At the ML-r2SCAN+rVV10 level, Ba$_{2}$GaAl$_{3}$S$_{8}$ (Pm) shows a predicted direct-gap volume deformation potential a$_{V}$ of 1.14 eV. At the ML-r2SCAN+rVV10 level, ScAgS$_{2}$ (Pnma) shows a predicted direct-gap volume deformation potential a$_{V}$ of 1.36 eV. According to ML-r2SCAN+rVV10, tin dichloride (Pbcn) has a predicted direct-gap volume deformation potential a$_{V}$ of 2.12 eV. According to ML-r2SCAN+U, CuO(SeO$_{3}$) (P2$_{1}$/c) has a predicted direct-gap volume deformation potential a$_{V}$ of 1.20 eV. At the ML-r2SCAN+rVV10 level, RbAuI2Br2 (P21/c) shows a predicted direct-gap volume deformation potential a$_{V}$ of 1.37 eV. According to ML-r²SCAN, AgSr3OsO6 (R-3c) has a predicted direct-gap volume deformation potential a$_{V}$ of 1.21 eV. According to ML-r²SCAN, CsBiSb (Fmmm) has a predicted direct-gap volume deformation potential a$_{V}$ of 0.07 eV. According to ML-r²SCAN, CrAlF4 (C2/c) has a predicted direct-gap volume deformation potential a$_{V}$ of 0.66 eV. According to ML-r²SCAN, SnRaGe3O9 (P-6c2) has a predicted direct-gap volume deformation potential a$_{V}$ of -6.19 eV. According to ML-r²SCAN, Ra$_{2}$Sr$_{2}$FeNiH$_{12}$ (P3) has a predicted direct-gap volume deformation potential a$_{V}$ of -0.54 eV. According to ML-r²SCAN, In$_{2}$Ti$_{2}$Te$_{7}$ (C2/m) has a predicted direct-gap volume deformation potential a$_{V}$ of 0.76 eV. According to ML-r²SCAN, BeS$_{2}$O$_{7}$ (P$\bar{1}$) has a predicted direct-gap volume deformation potential a$_{V}$ of -2.27 eV. At the ML-r2SCAN+rVV10 level, Sr$_{3}$SnSe$_{4}$ (Cmmm) shows a predicted direct-gap volume deformation potential a$_{V}$ of 2.61 eV. According to ML-r²SCAN, Lu$_{3}$Y$_{5}$O$_{12}$ (P1) has a predicted direct-gap volume deformation potential a$_{V}$ of -3.11 eV. According to ML-r2SCAN+rVV10, La$_{3}$In$_{5}$O$_{12}$ (Ia$\bar{3}$d) has a predicted direct-gap volume deformation potential a$_{V}$ of -2.94 eV. At the ML-r2SCAN+U level, Cd$_{2}$CuAs$_{3}$O$_{8}$ (R$\bar{3}$) shows a predicted direct-gap volume deformation potential a$_{V}$ of -0.55 eV. According to ML-r2SCAN+U, K2MoF8 (C2/m) has a predicted direct-gap volume deformation potential a$_{V}$ of 0.41 eV. At the ML-r2SCAN+rVV10 level, Li2B2O4(OH)4 (P21/c) shows a predicted direct-gap volume deformation potential a$_{V}$ of -0.74 eV. At the ML-r2SCAN+U level, Rb$_{7}$Ti$_{15}$Fe$_{7}$SiO$_{46}$ (P2$_{1}$/c) shows a predicted direct-gap volume deformation potential a$_{V}$ of -0.37 eV. According to ML-r²SCAN, Ca5VO6 (C2/m) has a predicted direct-gap volume deformation potential a$_{V}$ of 2.64 eV. According to ML-r²SCAN, calcium orthosilicate (P2$_{1}$/m) has a predicted direct-gap volume deformation potential a$_{V}$ of -5.48 eV. According to ML-r²SCAN, Lu$_{6}$Hf$_{2}$Mg$_{3}$TiN$_{12}$ (P2$_{1}$) has a predicted direct-gap volume deformation potential a$_{V}$ of 1.59 eV.